Compound, Space group, Functional, Static permittivity
rhombohedral CrO6Te, #148, ML-r2SCAN meta-GGA, 43.6
tetragonal AsPSe3, #115, ML-r2SCAN meta-GGA, 9.3
super-tetragonal bismuth iron oxide, -, ML-r2SCAN+U and HSE06, 36.2
trigonal La4PbSe15Ti4, #165, ML-r2SCAN meta-GGA, 55.0